compound, symmetry, case, theory, remark, result
Zr (zirconium), "P6/mmm, #191", Cu in dilute solid solution, ML-r2SCAN meta-GGA, -, solution enthalpy referenced to the pure solute element 0.56 eV
Rh(001)/Mo₂B(101) (CuAl2 structure) stack, -, -, ML-r²SCAN+rVV10, this method failed a lab check, reversible work per unit area to separate the interface into two free surfaces 5.49 J/m2
KDyS2, R-3m, P on S's site, ML-r²SCAN+rVV10 with HSE06 band edges, further charges may be stable; 4f levels left out, transition level ε(+1/0) measured from the VBM 0.84 eV
Sn2TiO6, R-3, -, ML-r2SCAN meta-GGA, -, clamped-ion permittivity ε∞ computed with the r2SCAN functional 4.51
SeTe, P-3m1, (0001) surface, ML-RPBE, -, O adsorption energy (RPBE) 1.96 eV
SrHfCl6, R-3, -, ML-HSE06 hybrid DFT, -, estimated E_gap 5.53 eV
CoFe3S4, I-42m, "neutral Fe vacancy, Fe-rich", ML-r2SCAN meta-GGA, -, formation energy E_f 1.42 eV
WSi₂N₄ monolayer/CoSi₂(111) interface, -, -, ML-r²SCAN+rVV10 with HSE06 band edges, this method failed a lab check, n-type Schottky barrier 1.93 eV